Surrogate-model predictions

formula; functional; remark; work of separation [J/m²]
Hf5Ge3(10-10)/lanthanum gallate (100); surrogate r2SCAN+rVV10; this method failed a lab check: work of separation; 3.2
hafnium germanate (112) (scheelite type)/silver(001) interface; surrogate r2SCAN+rVV10; this method failed a lab check: a work of adhesion's change between two substrates; 1.2
R-3c Al2O3(01-12) on I4/mmm OsAl2(001); surrogate r2SCAN+rVV10; -; 1.4
cesium(100)/titanium monoboride (210); surrogate r2SCAN+rVV10; -; 0.9
Cmmm Ta5B6(010) on Pm-3m ErMg(110); surrogate r2SCAN+rVV10; -; 3.7
indium niobate (110)/bismuth oxyfluoride (001); surrogate r2SCAN+rVV10; -; 0.9
Ta2GaC(0001)/YCuS2(100); surrogate r2SCAN+rVV10; this method failed a lab check: work of separation; 2.1
hafnium dodecaboride (111)/barium carbonate (100); surrogate r2SCAN+rVV10; this method failed a lab check: work of separation; 1
P63/mmc Ru(0001) on Fd-3m Ge(100); surrogate r2SCAN+rVV10; this method failed a lab check: work of separation; 3
Cmcm YSi(010) on P4/mbm Nb3B2(111); surrogate r2SCAN+rVV10; -; 3.1
ErMg(110)/Na3OCl(110); surrogate r2SCAN+rVV10; this method failed a lab check: work of separation; 1.1
Fm-3m AgCl(100) on Amm2 BaTiO3(100); surrogate r2SCAN+rVV10; -; 1.2